formula, symmetry, system, functional, remark, result
MoAgAu2, #123, -, ML-r2SCAN, -, predicted electronic band gap 0.00 eV
amorphous Zr-doped Al2O3 (4 cation % Zr), -, -, ML-r2SCAN+rVV10, a learned potential made the glass, volumetric mass density 3.30 g/cm^3
amorphous (BaO)0.747(Nb2O5)0.099(GeO2)0.154, -, -, ML-r2SCAN+rVV10, a learned potential made the glass, ΔEf -2.93 eV atom⁻¹
Ca2PdSi8, P4/mmm, -, ML-r2SCAN, -, shear modulus G 45.8 GPa
WIr3 in contact with AlP (110), -, -, ML-r2SCAN, -, energy per unit interface area 1.24 J/m²
Y6Al14Cu5Sb2Au, #63, -, ML-r2SCAN, -, shear modulus G 61 GPa
BiSc7Se12, #12, -, ML-r2SCAN, without LO-TO splitting, highest optical phonon frequency at Γ 286 1/cm
amorphous Ga33As15Se52 (at.%), -, -, ML-r2SCAN+rVV10, a learned potential made the glass, volumetric mass density 4.73 g/cm^3
BaPdTeO6, #149, selenium substituting for tellurium (Se_Te), ML-r2SCAN with HSE06 band edges, further charges may be stable, (0/−) thermodynamic transition level above the valence band edge 2.69 eV
amorphous Ge39Ta39In22 oxide, -, -, ML-r2SCAN with HSE06's shift, a learned potential made the glass; this method failed a lab check, predicted Tauc gap 4.59 eV
Al (100)/RbSmS2 (0001) interface, -, -, ML-r2SCAN+rVV10 with HSE06 band edges, this method failed a lab check; 4f levels left out, n-type barrier height 2.83 eV
Tl5AsS4Cl2, #38, -, ML-r2SCAN+rVV10, -, shear modulus G 7.2 GPa